At the ML-r²SCAN+rVV10 level, the Rh (111)/YPO₄ (100) interface (remark: this method failed a lab check) shows a work of separation of 0.92 J/m².